Surrogate-model predictions for possibly hypothetical materials (not first-principles results).

Be₈AlSn₇As₁₆ [No. 82] by ML-PBEsol+SOC → intrinsic resistivity at 300 K 41.4 μΩ·cm
Ir₂PtCuGa₂ [No. 187] by ML-r2SCAN meta-GGA → plasma frequency ωp 5.37 eV
AgCdBeAlS4 [Pc] by ML-r2SCAN+rVV10 → bulk modulus K 76 GPa
Hf₂NiGe₄ (110) surface [No. 63] by ML-r2SCAN meta-GGA → specific surface energy 1.38 J m⁻²